Estimates, from a fitted model

compound | ML-estimated total thermal conductivity [W/mK]
As$_{0.15}$H$_{1.85}$S, 1.68
Ca$_{0.005}$Mn$_{0.97}$Zn$_{0.001}$Fe$_{0.019}$CO$_3$, 4.50
Ca14MnAs11, 1.72
HgTe$_{0.95}$S$_{0.05}$, 1.02
Sb$_{4.222}$C$_{0.99}$N$_{0.01}$, 3.16
K9FeTe6, 1.00
ReS2O4, 4.81
TmAu$_{0.1}$Cu$_{0.9}$Sb, 3.52
CdCr$_2$Te$_4$, 2.19
B$_{0.4}$W$_{0.6}$, 35.5
Pr$_2$Ge$_2$O$_7$, 2.16
RhHfSi, 9.9
Sc$_2$FeSe$_4$, 2.55
Rb$_{0.05}$Cs$_{0.95}$Se$_4$, 0.498
Zr$_{1.12}$Ir$_{0.392}$Ru$_{0.588}$Sb$_{0.9}$, 5.5
AgEuYbCrSb$_4$, 5.5